Machine-learning estimates, not calculations

We ran surrogate HSE06 on the Fe_Ga-Si_N complex in wurtzite GaN and found that its binding energy for Fe_Ga(0) + Si_N(0) → Fe_Ga–Si_N(0) is 0.96 eV.

We ran ML-predicted HSE06 on the Te-on-O substitution as a nearest neighbour of an empty O lattice site in baddeleyite-type HfO2 and found that its binding energy (positive if they attract) (Fermi level at mid-gap) is 1.82 eV.

When one P atom in place of a host Si atom immediately neighbouring Ga occupying one C site in 4H-SiC is calculated with ML-predicted HSE06, the binding energy (positive if they attract) (between neutral defects) is 3.25 eV.